Estimated by a model fitted to DFT

Within ML-predicted r²SCAN+rVV10, Fm-3m MnS(100) on Fm-3m KI(110) is found to have a work of separation W_sep of 0.32 J/m^2.

Within ML-predicted r²SCAN+rVV10, P6/mmm HfB2(10-11) on Fd-3m MgRh2O4(110) (remark: this method failed a lab check: work of separation) is found to have a work of separation W_sep of 4.61 J/m^2.

Within ML-predicted r²SCAN+rVV10, rock-salt TbAs(100) on a defect chalcopyrite ZnIn2Te4(100) substrate (remark: this method failed a lab check: work of separation) is found to have a work of separation W_sep of 0.32 J/m^2.

Within ML-predicted r²SCAN+rVV10, tetragonal SnO(001) on a rhombohedral RbLaO2(0001) substrate is found to have a work of separation W_sep of 0.2 J/m^2.

P-421m BaS3(101) on P63mc PbI2(0001) [4H polytype] was studied in ML-predicted r²SCAN+rVV10, where its work of separation W_sep equals 0.24 J/m^2.

Within ML-predicted r²SCAN+rVV10, loellingite FeAs2(101) on a cubic CrN(100) substrate is found to have a work of separation W_sep of 1.42 J/m^2.

orthorhombic Cu2GeTe3(121) on a TiSi2-type RuAl2(111) substrate was studied in ML-predicted r²SCAN+rVV10 (remark: this method failed a lab check: work of separation), where its work of separation W_sep equals 1.7 J/m^2.

orthorhombic SrZnO2(001) on a trigonal BaZnO2(10-10) substrate was studied in ML-predicted r²SCAN+rVV10, where its work of separation W_sep equals 1.92 J/m^2.